Estimated by a model fitted to DFT

ML-r2SCAN+rVV10 predicts that Fe(110) on B-terminated aluminium diboride-structured HfB2(0001) (remark: this method has passed no lab check, and failed one on pairs that react) has a reversible work per unit area to separate the interface into two free surfaces of 5.1 J m⁻². ML-r2SCAN+rVV10 predicts that Ce(111) on ruthenium diboride-structured OsB2(210) (remark: this method has passed no lab check, and failed one on pairs that react) has a reversible work per unit area to separate the interface into two free surfaces of 3.81 J m⁻². ML-r2SCAN+rVV10 predicts that Si(100) [Fd-3m] with a CaTi2O4(010) [Cmcm] overlayer (remark: this method failed a lab check: work of separation) has a work per unit area to separate the interface into two free surfaces of 2.04 J m⁻². ML-r2SCAN+rVV10 predicts that SrN2O6(100) [Pa-3] with a ZnSe(100) [F-43m] overlayer has a work per unit area to separate the interface into two free surfaces of 0.33 J m⁻². ML-r2SCAN+rVV10 predicts that Sc4C3(110) [I-43d] with a SmRh(100) [Pm-3m] overlayer (remark: this method failed a lab check: work of separation) has a work per unit area to separate the interface into two free surfaces of 3.3 J m⁻². ML-r2SCAN+rVV10 gives KHoS2(0001) [R-3m] with a Ru(0001) [P63/mmc] overlayer (remark: this method failed a lab check: work of separation) a work per unit area to separate the interface into two free surfaces of 0.41 J m⁻². ML-r2SCAN+rVV10 gives CaCN2(01-12) [R-3m] with a KNO3(11-20) [R3m] overlayer a work per unit area to separate the interface into two free surfaces of 0.5 J m⁻². ML-r2SCAN+rVV10 gives KHoS2(10-14) [R-3m] with a SrS2(112) [I4/mcm] overlayer a work per unit area to separate the interface into two free surfaces of 0.73 J m⁻².